ZnO (0001) with a Zr₃Si₂ overlayer | ML-r2SCAN with HSE06 band edges (remark: this method failed a lab check) | hole barrier: 3.20 eV
CaNi2W in Pmmn | ML-r2SCAN | interband ε2 (1 eV): 26.4